# Values estimated by a neural network (not first-principles results)

amorphous Ti67Ga21Hf12 oxide; ML-DFT (r2SCAN) (remark: a learned potential made the glass); static dielectric constant: 24.0
PdK2CsF5 (P4/mbm, No. 127); ML-hybrid DFT (HSE06); ion-clamped dielectric constant: 2.25
amorphous In0.5Y0.5O1.29N0.14 on monolayer WSe2; ML-r²SCAN with hybrid band edges (remark: a learned potential made the glass; this method failed a lab check); electron barrier height: 0.50 eV
Cs3Ce3PaP2PdS14 (P2_1/c, No. 14); ML-r²SCAN+rVV10; effective hole mass: 26.1 m₀
monolayer BiOCl on TiN(100); ML-r²SCAN+rVV10 with HSE06 band edges (remark: this method failed a lab check); electron Schottky barrier: -0.63 eV
Nb4CeTeN5 (201) (Cmmm, No. 65); ML-DFT (LDA); E_vac − E_F: 3.73 eV
NiFeSr2Ge7C (P-4m2, No. 115); ML-DFT (r2SCAN); plasma frequency: 3.00 eV
HfNi2Ga/Si(001) interface, with interfacial C; ML-r²SCAN with HSE06 band edges (remark: this method failed a lab check); electron Schottky barrier: 0.40 eV
Ca2Rh3IrSb4 (P-4m2); ML-DFT (r2SCAN); ΔH_f: -0.69 eV/atom
Al2MgSiO6 (C2/m, No. 12); ML-r²SCANh (remark: without LO-TO splitting); ω_max(Γ): 963 cm-1
Cs3TiF7 (R3m); ML-hybrid DFT (HSE06); estimated band gap: 6.32 eV
Mg2SrAs2 (P-3m1, No. 164), neutral strontium vacancy defect, Sr-rich growth conditions; ML-DFT (r2SCAN); defect formation enthalpy ΔH_f: 5.27 eV
amorphous Si59Ti27Ca14 oxynitride with 42% N; ML-DFT (r2SCAN) (remark: a learned potential made the glass); static dielectric constant: 11.9
amorphous silicon aluminum phosphorus oxide (Si0.69Al0.21P0.1O1.945); ML-r²SCAN+rVV10 (remark: a learned potential made the glass); mass per unit volume: 2.30 g/cm3
Li4Rb3CsO4 (P4mm, No. 99); ML-DFT (r2SCAN); lattice contribution to the thermal conductivity at 300 K (directional average, single isotope per element, r2SCAN + BTE): 1.49 W m-1 K-1
amorphous Zn40W30Si15Ge15 oxide; ML-r²SCAN with HSE06's shift (remark: a learned potential made the glass; this method failed a lab check); estimated Tauc bandgap E_g: 4.38 eV
amorphous niobium lead hafnium oxide (Nb0.71Pb0.14Hf0.15O2.215); ML-r²SCAN with HSE06's shift (remark: a learned potential made the glass; this method failed a lab check); estimated Tauc bandgap E_g: 4.08 eV
C12H9Br2IN2Zn (P-1); ML-hybrid DFT (HSE06); estimated band gap: 2.90 eV
a-Te-Si-Se (33 at.% Si and 5 at.% Se, balance Te); ML-r²SCAN+rVV10 (remark: a learned potential made the glass); mass per unit volume: 4.31 g/cm3
AgRe4K3O16 (I4_1/a, No. 88); ML-DFT (r2SCAN); effective hole mass: 22.9 m₀
WSnSrO6 (Pbcn, No. 60); ML-r²SCANh; ion-clamped dielectric constant: 3.62
palmierite-type Ba3P2O8, chromium incorporated on the barium sublattice, in the growth environment that most promotes this defect; ML-r²SCAN with HSE06 band edges (remark: further charges may be stable); midgap formation energy: 1.93 eV
GaMoSc (Pmm2, No. 25); ML-DFT (r2SCAN); B_0: 127 GPa
GaSb/CdTe on CdTe(001); ML-HSE06 with spin–orbit coupling (remark: this method failed a lab check); conduction band offset ΔE_c (positive if lower in GaSb): 0.39 eV